Estimates for ideal, clean interfaces

Q: What does surrogate r²SCAN+rVV10 give for Ti6O (0001) grown on MgS (100) (remark: this method failed a lab check: work of separation)?
A: The W_sep is 1.9 J/m2.

Q: What does surrogate r²SCAN+rVV10 give for LaS (100) grown on Bi (01-12)?
A: The W_sep is 1.2 J/m2.